Estimates, from a fitted model

Columns: ML-estimated total thermal conductivity [W/(m K)]; ML-estimated Debye temperature θ_D [K]; ML-estimated melting temperature T_m [kelvin]
LiY0.42Lu0.58F4 4.13 382 1139
BaTb$_{2}$CuO$_{5}$ 2.19 389 2204
CsInO$_{2}$ 3.02 249 1597
Er$_{2}$Mo$_{2}$O$_{9}$ 3.43 370 1779
Dy$_{3}$Al$_{0.47}$Ga$_{0.03}$SiS$_{7}$ 1.09 308 1586
Fm$\bar{3}$m Cs$_{0.4}$Li$_{0.6}$F 1.15 273 875
LiTlO$_{2}$ 3.91 296 1287
RbPb$_{2}$F$_{5}$ 0.71 189 926
Tl$_{0.92}$Na$_{0.08}$F$_{3}$ 1.17 203 766
Ca$_{3}$CrI$_{6}$Cl$_{3}$ 0.80 145 891
SrBrCl 1.10 213 1027
KBiTe$_{2}$ 0.78 166 1030
BaGa2Te4 1.08 167 1198
MnFeGe 6.9 378 1290
B0.1Ga0.9As 8.9 352 1344
Ba$_{2}$Na$_{2}$AlP$_{3}$O$_{12}$ 1.47 435 1444